Estimated by a model fitted to DFT

We ran surrogate HSE06 on a Cu_i interstitial next to interstitial O in monoclinic HfO2 (remark: shallow levels aren't counted) and found that its E_C − ε(0/-1) is 2.73 eV.
When interstitial Mn beside an extra, interstitial Li atom in anatase TiO2 (I41/amd) is calculated with ML-predicted HSE06 (remark: shallow levels aren't counted), the depth of the +6/+5 level below the CBM is 2.46 eV.
We ran ML-estimated HSE06 on the As_Se-Be_Zn complex in zinc-blende ZnSe (remark: shallow levels aren't counted) and found that its energy of the +1/0 transition below the conduction band bottom is 2.09 eV.
We ran ML-estimated HSE06 on a complex of the Li interstitial and the Mg_Al substitutional defect at nearest-neighbour separation in α-Al2O3 (remark: shallow levels aren't counted) and found that its +2/+1 transition level relative to the CBM (downward) is 8.05 eV.
When a pair made of interstitial vanadium and a silicon dopant on an arsenic site in ZB gallium(III) arsenide is calculated with ML-estimated HSE06 (remark: shallow levels aren't counted), the charge-state transition level (+/0) under the CBM is 0.6 eV.
When Hf on In's site next to a vacancy of O in bixbyite In2O3 is calculated with ML-HSE06 (remark: shallow levels aren't counted), the +3/+1 transition level relative to the CBM (downward) is 0.22 eV.
We ran surrogate HSE06 on the first-neighbour pair formed by F at an interstitial site and one N atom in an interstitial position in β-Ga2O3 (remark: shallow levels aren't counted) and found that its E_C − ε(+2/+1) is 3.51 eV.
We ran ML-predicted HSE06 on Zr in place of one Mg atom next to a C interstitial in rock-salt MgO (remark: shallow levels aren't counted) and found that its -1/-2 thermodynamic level below the CBM is 0.23 eV.
When substitutional Li on the Ga site and interstitial Mn on neighbouring sites in wurtzite GaN (P63mc) is calculated with surrogate HSE06 (remark: shallow levels aren't counted), the +2/+1 thermodynamic level below the CBM is 2.81 eV.
When Te on O's site next to a vacancy of N in Si2N2O (Cmc21) is calculated with ML-predicted HSE06 (remark: shallow levels aren't counted), the +3/+2 thermodynamic level below the CBM is 6.53 eV.
We ran ML-HSE06 on a nearest-neighbor pair of a Co_i interstitial and an As_Al substitution in rhombohedral LaAlO3 (remark: shallow levels aren't counted) and found that its depth of the +4/+3 level below the CBM is 3.27 eV.
We ran ML-HSE06 on the La_Ge-V_Ge complex in tetragonal GeO2 (remark: shallow levels aren't counted) and found that its -4/-5 thermodynamic level below the CBM is 0.8 eV.
When Al at a site normally held by Si as a nearest neighbour of substitutional Sc on the Si site in alpha-quartz SiO2 is calculated with estimated HSE06 (remark: shallow levels aren't counted), the transition level below conduction band (+1/0) is 7.27 eV.
We ran ML-HSE06 on a nearest-neighbor pair of titanium replacing a zirconium atom and lithium replacing a zirconium atom in monoclinic ZrO2 (P21/c) (remark: shallow levels aren't counted) and found that its charge transition level (-3/-4) below the conduction band minimum is 0.72 eV.